Machine-learning estimates for possibly hypothetical materials (not simulated directly).

Crystal & Functional & Remark & Result \\
\hline
In0.1875Ga0.8125As0.0625Sb0.9375/InAs, pseudomorphic on InP(001) & ML-HSE06+SOC & this method failed a lab check & barrier height for holes going from In0.1875Ga0.8125As0.0625Sb0.9375 to InAs 0.74 eV \\
In0.625Al0.25Ga0.125As/Ga0.0625Al0.9375As, pseudomorphic on InP(001) & ML-HSE06+SOC & this method failed a lab check & barrier height for holes going from In0.625Al0.25Ga0.125As to Al0.9375Ga0.0625As 0.24 eV \\
GaP/Ga0.625In0.375As, pseudomorphic on GaAs(001) & ML-HSE06+SOC & this method failed a lab check & barrier height for holes going from GaP to In0.375Ga0.625As -0.43 eV \\
Al0.375In0.625As/Ga0.625In0.375Sb, pseudomorphic on InAs(001) & ML-HSE06+SOC & this method failed a lab check & barrier height for holes going from In0.625Al0.375As to In0.375Ga0.625Sb -0.84 eV \\
AlP0.0625As0.9375/Ge0.03125Si0.96875, pseudomorphic on In0.277Al0.723As(110) & ML-HSE06+SOC & this method failed a lab check & barrier height for holes going from AlAs0.9375P0.0625 to Si0.96875Ge0.03125 -0.54 eV \\
AlP0.375As0.625/In0.625Al0.125Ga0.25P, pseudomorphic on GaAs(001) & ML-HSE06+SOC & this method failed a lab check & barrier height for holes going from AlAs0.625P0.375 to In0.625Al0.125Ga0.25P -0.17 eV \\
Ga0.3125Al0.6875P/In0.25Al0.125Ga0.625As, pseudomorphic on AlAs(001) & ML-HSE06+SOC & this method failed a lab check & barrier height for holes going from Al0.6875Ga0.3125P to In0.25Al0.125Ga0.625As -0.71 eV \\
GaSb0.3125As0.6875/Al0.75In0.25As, pseudomorphic on GaAs(001) & ML-HSE06+SOC & this method failed a lab check & barrier height for holes going from GaAs0.6875Sb0.3125 to In0.25Al0.75As 0.81 eV \\
MgTe0.25Se0.75/ZnTe, pseudomorphic on Zn0.75Cd0.25Se(001) & ML-HSE06+SOC & this method failed a lab check & barrier height for holes going from MgSe0.75Te0.25 to ZnTe -1.27 eV \\
Ga0.625Al0.375As/Ga0.875Al0.125P, pseudomorphic on GaAs(001) & ML-HSE06+SOC & this method failed a lab check & barrier height for holes going from Al0.375Ga0.625As to Al0.125Ga0.875P 0.15 eV \\
GaSb0.625P0.375/Ge0.59375Si0.40625, pseudomorphic on AlP(001) & ML-HSE06+SOC & this method failed a lab check & barrier height for holes going from GaP0.375Sb0.625 to Si0.40625Ge0.59375 0.49 eV \\
In0.625Al0.1875Ga0.1875As/In0.5Ga0.5As on AlP0.5Sb0.5(001) & ML-HSE06+SOC & this method failed a lab check & barrier height for holes going from In0.625Al0.1875Ga0.1875As to In0.5Ga0.5As -0.06 eV \\
ZnO/Al0.875In0.125N, pseudomorphic on ZnO(10−10) & ML-HSE06+SOC & this method failed a lab check & barrier height for holes going from ZnO to In0.125Al0.875N 0.41 eV \\
In0.1875Al0.625Ga0.1875As/GaAs on GaAs0.625Sb0.375(110) & ML-HSE06+SOC & this method failed a lab check & barrier height for holes going from In0.1875Al0.625Ga0.1875As to GaAs -0.38 eV \\
In0.125Al0.375Ga0.5P/GaAs0.9375Sb0.0625 on GaAs(001) & ML-HSE06+SOC & this method failed a lab check & barrier height for holes going from In0.125Al0.375Ga0.5P to GaAs0.9375Sb0.0625 -0.68 eV \\
AlAs0.5625Sb0.4375/Ge on Si(001) & ML-HSE06+SOC & this method failed a lab check & barrier height for holes going from AlAs0.5625Sb0.4375 to Ge -0.53 eV \\
Zn0.8125Hg0.1875Se/In0.3125Al0.0625Ga0.625P, pseudomorphic on GaAs(110) & ML-HSE06+SOC & this method failed a lab check & barrier height for holes going from Hg0.1875Zn0.8125Se to In0.3125Al0.0625Ga0.625P -0.16 eV \\
Ga0.125In0.875As/CdS, pseudomorphic on InP(110) & ML-HSE06+SOC & this method failed a lab check & barrier height for holes going from In0.875Ga0.125As to CdS 1.52 eV \\
ZnS0.25Se0.6875Te0.0625/AlP0.3125As0.6875, pseudomorphic on InP(001) & ML-HSE06+SOC & this method failed a lab check & barrier height for holes going from ZnS0.25Se0.6875Te0.0625 to AlAs0.6875P0.3125 -0.27 eV \\
GaSb/In0.5Al0.5As0.5Sb0.5, pseudomorphic on InAs(001) & ML-HSE06+SOC & this method failed a lab check & barrier height for holes going from GaSb to In0.5Al0.5As0.5Sb0.5 0.50 eV \\
ZnTe0.6875Se0.3125/InP, pseudomorphic on In0.375Ga0.625As(001) & ML-HSE06+SOC & this method failed a lab check & barrier height for holes going from ZnSe0.3125Te0.6875 to InP 0.35 eV \\
Cd0.4375Mg0.5625S0.9375Se0.0625/In0.4375Ga0.5625As on GaAs(110) & ML-HSE06+SOC & this method failed a lab check & barrier height for holes going from Cd0.4375Mg0.5625S0.9375Se0.0625 to In0.4375Ga0.5625As -2.04 eV \\
GaSb/In0.1875Al0.8125As0.25Sb0.75, pseudomorphic on In0.3125Ga0.6875Sb(001) & ML-HSE06+SOC & this method failed a lab check & barrier height for holes going from GaSb to In0.1875Al0.8125As0.25Sb0.75 0.46 eV \\
GaSb0.6875As0.3125/In0.6875Ga0.3125As0.5P0.5, pseudomorphic on GaAs0.5Sb0.5(001) & ML-HSE06+SOC & this method failed a lab check & barrier height for holes going from GaAs0.3125Sb0.6875 to In0.6875Ga0.3125As0.5P0.5 0.74 eV \\